Surrogate-model predictions

tetragonal TiSb₂(101) on top of tetragonal WB(112) was studied in ML-predicted r2SCAN+rVV10, where its work of separation equals 2.45 J/m2.
3C-Ag(110) on top of orthorhombic perovskite NdRhO₃(001) was studied in ML-predicted r2SCAN+rVV10 (remark: this method failed a lab check: work of separation), where its work of separation equals 1.6 J/m2.
Within ML-predicted r2SCAN+rVV10, tetragonal CuAl₂(211) on top of tetragonal Nb₃Si₂(111) is found to have a work of separation of 3.49 J/m2.
Within ML-predicted r2SCAN+rVV10, orthorhombic AgCuS(010) on top of tetragonal AlGaAs₂(001) [zincblende (100)] is found to have a work of separation of 1.07 J/m2.